monoclinic Zn54Fe5Co10Ni9 (Cm, no. 8) by ML-DFT (r2SCAN) → predicted band gap 0.00 eV
rhombohedral TaW2B4S2 (R3m, no. 160) by ML-r²SCAN+rVV10 → energy of formation -0.60 eV per atom
orthorhombic CsErZnS3 (Cmcm, no. 63), at 300 K by ML-r²SCAN+rVV10 → isotopically pure lattice thermal conductivity 2.37 W/(m K)
monoclinic La2SnBr8 (C2/m, no. 12) by ML-r²SCAN+rVV10 → hole mass 1.85 m_e
orthorhombic CsFe4Te4 (Imm2, no. 44) by ML-r²SCAN+rVV10 and HSE06 → electronic permittivity 8.5
(11-1)-oriented monoclinic Sr2Ir2Si surface (C2/c, no. 15) by ML-DFT (r2SCAN) → surface energy 0.92 J/m²
Fm-3m Cu(100) on P63/mmc MnTe(10-12), fit 2 by ML-r²SCAN+rVV10 with HSE06 band edges (remark: this method failed a lab check) → electron barrier 0.60 eV
Sc2NbAl3 (R-3m) by ML-DFT (r2SCAN) → predicted band gap 0.00 eV
SrGeBAs2O9 (Pccn) by ML-DFT (r2SCAN) → mean electron mass 1.42 electron masses
KNaTlBi (P4/nmm), interstitial Bi by ML-r²SCAN+rVV10 with HSE06 band edges (remark: further charges may be stable) → transition level above valence band (0/-1) 0.32 eV
CuTe(001) (Pmmn) deposited on PtS2(0001) (P-3m1) by ML-r²SCAN+rVV10 with HSE06 band edges (remark: this method failed a lab check) → electron barrier 0.42 eV
(001)-oriented tetragonal Lu3Si2Sc2 surface (I4/mmm, no. 139) by ML-DFT (r2SCAN) → work function 3.02 eV
Ni3MnSe4 (P-43m) by ML-r²SCAN+rVV10 (remark: without LO-TO splitting) → top optical phonon 297 cm⁻¹
tetragonal CuCd2GaS4 (I-4, no. 82) by ML-DFT (r2SCAN) → mean lattice thermal conductivity with one isotope of each element at 300 K by the Boltzmann equation in r2SCAN 6.2 W/(m K)
P2/c InNbO4(010) on Fd-3m C(110) by ML-r²SCAN+rVV10 (remark: this method failed a lab check) → work of separation 1.80 J/m²
orthorhombic VCr5Mn6 (Cmmm, no. 65) by ML-DFT (r2SCAN) → bulk modulus 84 GPa